{"formula": "LaIr₂ on a GaN(0001) substrate", "xc": "ML-r²SCAN with HSE06 band edges", "remark": "this method failed a lab check", "Ec − EF at the interface [eV]": 0.86}
{"formula": "Ga₃Te₄", "sg": "C2/m, #12", "xc": "ML-r²SCAN+rVV10", "bulk elastic modulus [GPa]": 24.0}
{"formula": "Li2SrCu2N2", "sg": "I41/amd", "xc": "ML-r2SCAN", "estimated VBM–CBM gap [eV]": 0.42}
{"formula": "NaYTiO₄", "sg": "Pnma, #62", "xc": "ML-r2SCAN", "optical dielectric constant": 3.57}
{"formula": "K11Hf3AuI10Br12", "sg": "P-1", "xc": "ML-HSE06", "estimated VBM–CBM gap [eV]": 3.22}
{"formula": "La₅AsTe₅(100) surface", "sg": "C2/m, #12", "xc": "ML-r²SCAN+rVV10", "specific surface energy [J/m²]": 0.56}
{"formula": "TaPt₆In", "sg": "P4/mmm, #123", "xc": "ML-r2SCAN", "elastic shear modulus [GPa]": 92}
{"formula": "Y₄PTe₂Se", "sg": "P2/m, #10", "xc": "ML-r2SCAN", "plasma energy [eV]": 3.21}